formula; symmetry; functional; 589 nm absorption coefficient due to k-conserving transitions [per μm]
orthorhombic PaGeV2O8; Cmm2; ML-r2SCAN+U shifted to the HSE06 gap; 0.0